| crystal | functional | remark | result |
|---|---|---|---|
| Ba0.5Sr0.5Sn0.5Ti0.5O3/Ba0.5Pb0.5Sn0.25Ti0.75O3 interface (substrate: KTaO3(001)) | an ML model of a dielectric-dependent hybrid + SOC | this method failed a lab check | conduction band offset ΔE_c (positive if lower in Ba0.5Sr0.5Sn0.5Ti0.5O3) -1.4 eV |
| β-AlGaO3/β-Ga0.5Al1.5O3 interface (substrate: β-In0.25Ga1.75O3(001)) | an ML model of a dielectric-dependent hybrid + SOC | this method failed a lab check | conduction band offset ΔE_c (positive if lower in β-AlGaO3) 0.3 eV |
| YLu0.25Ga0.75O3/LaSc0.5Ga0.5O3 interface (substrate: PbHf0.25Sn0.75O3(001)) | an ML model of a dielectric-dependent hybrid + SOC | this method failed a lab check | conduction band offset ΔE_c (positive if lower in YGa0.75Lu0.25O3) 0.7 eV |
| AgNbO3/KTaO3 interface (substrate: SrSnO3(001)) | an ML model of a dielectric-dependent hybrid + SOC | this method failed a lab check | conduction band offset ΔE_c (positive if lower in AgNbO3) 0.7 eV |
| BaTiO3/LaScO3 interface (substrate: KTa0.75Nb0.25O3(001)) | an ML model of a dielectric-dependent hybrid + SOC | this method failed a lab check | conduction band offset ΔE_c (positive if lower in BaTiO3) 2.8 eV |
| PbGeO3/PbTiO3 interface (substrate: NdGaO3(001)) | an ML model of a dielectric-dependent hybrid + SOC | this method failed a lab check | conduction band offset ΔE_c (positive if lower in PbGeO3) 1.8 eV |
| KTa0.5Nb0.5O3/YLuO3 on La0.5Bi0.5In0.5Y0.5O3(001) | an ML model of a dielectric-dependent hybrid + SOC | this method failed a lab check | conduction band offset ΔE_c (positive if lower in KTa0.5Nb0.5O3) 3.3 eV |
| BaZrO3/KNbO3 interface (substrate: KNbO3(001)) | an ML model of a dielectric-dependent hybrid + SOC | this method failed a lab check | conduction band offset ΔE_c (positive if lower in BaZrO3) -2.1 eV |
| PbTi0.75Zr0.25O3/SrTi0.75Zr0.25O3 interface (substrate: La0.5Y0.5ScO3(001)) | an ML model of a dielectric-dependent hybrid + SOC | this method failed a lab check | conduction band offset ΔE_c (positive if lower in PbZr0.25Ti0.75O3) 0.2 eV |
| KNb0.75Ta0.25O3/KNbO3 interface (substrate: AgNbO3(001)) | an ML model of a dielectric-dependent hybrid + SOC | this method failed a lab check | conduction band offset ΔE_c (positive if lower in KTa0.25Nb0.75O3) -0.1 eV |
| KSb0.5Nb0.5O3/BiScO3 interface (substrate: SrTiO3(001)) | an ML model of a dielectric-dependent hybrid + SOC | this method failed a lab check | conduction band offset ΔE_c (positive if lower in KNb0.5Sb0.5O3) 0.0 eV |
| La0.5Bi0.5Al0.25Sc0.75O3/KTa0.5Nb0.5O3 on KTaO3(001) | an ML model of a dielectric-dependent hybrid + SOC | this method failed a lab check | conduction band offset ΔE_c (positive if lower in La0.5Bi0.5Al0.25Sc0.75O3) -1.3 eV |
| β-Ga0.5Al1.5O3/β-Al0.5In0.25Ga1.25O3 interface (substrate: β-Ga2O3(010)) | an ML model of a dielectric-dependent hybrid + SOC | this method failed a lab check | conduction band offset ΔE_c (positive if lower in β-Al1.5Ga0.5O3) -1.2 eV |
| Y0.5Bi0.5Al0.75Sc0.25O3/PbSnO3 interface (substrate: Sr0.5Pb0.5Hf0.75Sn0.25O3(001)) | an ML model of a dielectric-dependent hybrid + SOC | this method failed a lab check | conduction band offset ΔE_c (positive if lower in Y0.5Bi0.5Al0.75Sc0.25O3) -0.9 eV |
| Na0.5K0.5NbO3/YScO3 interface (substrate: LaInO3(001)) | an ML model of a dielectric-dependent hybrid + SOC | this method failed a lab check | conduction band offset ΔE_c (positive if lower in K0.5Na0.5NbO3) 3.2 eV |
| KNbO3/PbZr0.5Sn0.5O3 on KNbO3(001) | an ML model of a dielectric-dependent hybrid + SOC | this method failed a lab check | conduction band offset ΔE_c (positive if lower in KNbO3) 0.9 eV |